tetragonal La$_{16}$Sc$_2$InCu$_2$Ag in P$\bar{4}$m2, #115, In hopping between interstitial positions, path: the easiest by ML-r2SCAN on a learned potential's paths -> migration energy barrier 0.54 eV
Ba5Ta4O15 in P-3m1, Ba migration by the vacancy mechanism, charge: 2, path: the easiest by ML-r2SCAN on a learned potential's paths -> migration energy barrier 1.13 eV